## Bi₂Sr₂O₂Se₃ (C2/m, no. 12)
ML-r2SCAN+rVV10 results
phonon contribution to the Helmholtz free energy (T = 100 K): 24.0 meV/atom

## Ag₂CaRaP₂ (P-3m1, no. 164)
ML-r2SCAN meta-GGA results
phonon contribution to the Helmholtz free energy (T = 100 K): 19.1 meV/atom